Machine-learning estimates for known or invented materials.

ML-r²SCAN run on a-HfO2/Mo3Ti interface (remark: a learned potential made the glass; this method failed a lab check) finished: EWF = 3.78 eV